ML-r2SCAN+rVV10 with HSE06 band edges predicts that Ba$_{2}$SnO$_{4}$ (001) covered by MgGeAs$_{2}$ (001), fit 2 has a valence offset (film less substrate) of 2.51 eV.

ML-r2SCAN+U predicts that Ba$_{2}$Ni$_{3}$O$_{8}$ (C2/m, monoclinic) has a mean electron effective mass of 3.1 electron masses.